# Predictions of a model fitted to DFT for possibly hypothetical materials

1. Ag2Pd5W (space group I4/mmm): ML-r²SCAN imaginary part of the interband dielectric function at 0.5 eV 51
2. Ga3ZnAu4Ca2 (space group P-4m2): ML-r²SCAN imaginary part of the interband dielectric function at 0.5 eV 93